Every entry in this file is a machine-learned estimate of what the listed functional would return, not a calculated or measured result. Some random noise has been added.

The short answer is that the estimated r2SCAN+rVV10 work of separation after relaxation for Pt(111) bonded to Al2O3(11-20) (corundum structure) with Mg impurities at 9.8e14 cm⁻² in between (remark: this method failed a lab check: a work of adhesion's change between two substrates) is 1.4 J m-2.
Entry for the Co(0001)-on-Ti-terminated Ti5Si3(0001) (Mn5Si3 structure) interface carrying a sheet density of 1.3e15 Cl atoms per cm² (remark: this method has passed no lab check, and failed one on pairs that react): estimated r2SCAN+rVV10 relaxed separation work = 1.13 J m-2.
The relaxed film-substrate work of separation obtained with estimated r2SCAN meta-GGA for Sn(100) in contact with CoSi2(110) (fluorite structure) across an interface containing O impurities at 1.0e15 cm⁻² (remark: not checked against measurements) is 0.3 J m-2.
The estimated r2SCAN meta-GGA functional places the relaxed adhesion energy (work per area to split the interface, minimized over which surface keeps the impurity) for MoO2(-101) (tugarinovite structure) covered first with 3/4 ML of C and then with Bi(0001) (remark: not checked against measurements) at 0.1 J m-2.
Estimated r2SCAN meta-GGA puts the interfacial work of separation (both surfaces relaxed, impurity retained by the one that binds it more strongly) for Cu(111) deposited over 14.5 atoms/nm² of S on Ni2Si(210) (Co2Si structure) (remark: not checked against measurements) at about 2.0 J m-2.
For an interface holding Cr at a coverage of 0.42 ML between Rh(111) and HfO2(001) (tetragonal zirconia structure) (remark: not checked against measurements), the impurity-modified work of separation at the estimated r2SCAN meta-GGA level of theory is 1.60 J m-2.
If you need the work of adhesion (energy per area to part the interface into relaxed surfaces, leaving the impurity where the energy is lower) for a layer of Pt(001) on a substrate of Pd2Si(11-21) (Fe2P structure) with Zr at a dose of 9.4e14 cm^-2 sandwiched between them (remark: this method has passed no lab check, and failed one on pairs that react), estimated r2SCAN+rVV10 gives 4.1 J m-2.
For reference, the estimated r2SCAN meta-GGA relaxed separation work (lower of the values for leaving the impurity on the film or on the substrate) for LaAlO3(10-14) (rhombohedral perovskite structure) covered first with H impurities at 2.5e14 cm⁻² and then with RuAl(110) (remark: not checked against measurements) is about 1.3 J m-2.
For a layer of Ta(110) on a substrate of TiN(110) (rock salt structure) with Cl at 3.4 atoms per nm² sandwiched between them (remark: not checked against measurements), the estimated r2SCAN meta-GGA relaxed work of adhesion is 1.44 J m-2.
If you need the relaxed work of separation (cost per unit area of detaching the film, with the impurity on the more favourable face) for the CoAl(110)/TiSi2(001) (C54 structure) boundary decorated with 7.7 atoms/nm² of Cl (remark: not checked against measurements), estimated r2SCAN meta-GGA gives 0.3 J m-2.
The relaxed separation energy per unit area obtained with estimated r2SCAN meta-GGA for a film of Co(0001) on TiN(110) (rock salt structure) with a sheet density of 3.2e14 P atoms per cm² at the interface (remark: not checked against measurements) is 3.0 J m-2.
